Approximate values from a learned model for materials that may not exist (not first-principles results):

Ba2H3At (P-3m1)
functional: ML-DFT-HSE06
estimated band gap: 3.00 eV

Ba5Co2Sc2O12 (C2)
functional: ML-DFT-HSE06
estimated band gap: 2.84 eV

Cu1 Fe2 Ru1 (P3m1)
functional: ML-DFT-HSE06
estimated band gap: 0.00 eV

In5P3S3 (Pc)
functional: ML-DFT-HSE06
estimated band gap: 1.70 eV

Y3Fe6Co2Pt3 (P-3m1)
functional: ML-DFT-HSE06
estimated band gap: 0.00 eV

CuCdGaS3 (I-42d)
functional: ML-DFT-HSE06
estimated band gap: 1.78 eV

Mg1 N2 W2 (R-3m)
functional: ML-DFT-HSE06
estimated band gap: 0.00 eV

In2 Se1 Te3 Zn1 (P4_1)
functional: ML-DFT-HSE06
estimated band gap: 1.55 eV

O12 Ra3 U4 (C2/m)
functional: ML-DFT-HSE06
estimated band gap: 2.49 eV

Cs2MnF6 (caesium hexafluoromanganate(IV)) (Fm-3m)
functional: ML-DFT-HSE06
estimated band gap: 5.67 eV

Y2ZnSe4 spinel
functional: ML-HSEsol
estimated band gap: 1.01 eV

Lu9CSb5O4 (P4/n)
functional: ML-DFT-HSE06
estimated band gap: 0.00 eV